formula	symmetry	theory	result
WSi7	Fm-3m	ML-r²SCAN	ħω_p 3.3 eV
La8Ni2In	C2/m	ML-r²SCAN	ħω_p 2.2 eV
Hf2MgGa	Amm2	ML-r²SCAN	ħω_p 4.0 eV
Ca7Ta14GaRu22	Cmme	ML-r²SCAN	ħω_p 2.6 eV
Mn2MoSn	I-4m2	ML-r²SCAN	ħω_p 3.2 eV
Ba12Li2Mg2Cu3Pt9	Pmm2	ML-r²SCAN	ħω_p 2.1 eV
La3IrSi3	R3	ML-r²SCAN	ħω_p 1.5 eV
Nb5Sn4	I4/m	ML-r²SCAN	ħω_p 2.7 eV
NbCr3Ga2C2	P3m1	ML-r²SCAN	ħω_p 2.3 eV
Hf4WIn3	P4/mmm	ML-r²SCAN	ħω_p 3.6 eV
Y5Mg3In10Cu2Ni4	C222	ML-r²SCAN	ħω_p 3.6 eV
CuAuSnGa	F-43m	ML-r²SCAN	ħω_p 8.1 eV
Ba3YTi12C16	P2/c	ML-r²SCAN	ħω_p 2.2 eV
Y4BaSe2	Cmcm	ML-r2SCAN+rVV10	ħω_p 1.8 eV
ZnMg3Cu	Pm-3m	ML-r²SCAN	ħω_p 6.9 eV
YNiGeSi	Cmcm	ML-r²SCAN	ħω_p 4.7 eV
Mg5Ga2Sn2	Cmce	ML-r²SCAN	ħω_p 4.5 eV
Fe2Zn5	P4/mbm	ML-r²SCAN	ħω_p 3.9 eV
Zr7SiSb7TePd8	P4/mmm	ML-r²SCAN	ħω_p 2.6 eV
Nb2RuPd	P4/mmm	ML-r2SCAN, from the Fermi surface	mean free-carrier plasma frequency ωpl 6.2 eV
CaCrPd4Pt8Au	C2/m	ML-r²SCAN	ħω_p 3.1 eV
YIrSb2	P4/nmm	ML-r²SCAN	ħω_p 4.4 eV
Ni5Ir	Amm2	ML-r²SCAN	ħω_p 4.7 eV
Sr3Au2In	P4/mmm	ML-r²SCAN	ħω_p 4.9 eV
Ba6ZrAl3In3TcAg18	C2/m	ML-r²SCAN	ħω_p 2.4 eV
La2InGa2Cu	Pmmm	ML-r²SCAN	ħω_p 2.9 eV
Zr24Al7AgPd2Au14	P1	ML-r²SCAN	ħω_p 1.9 eV
Sc3Be9Ir4Pd8	R3m	ML-r²SCAN	ħω_p 3.6 eV
Li4La3Pt4	Immm	ML-r²SCAN	ħω_p 3.1 eV
Li3Y3In12B6W4	I4/mmm	ML-r²SCAN	ħω_p 3.0 eV
Mg2MoZn	P4/mmm	ML-r²SCAN	ħω_p 4.6 eV
GeVSe2	P63/mmc	ML-r²SCAN	ħω_p 3.3 eV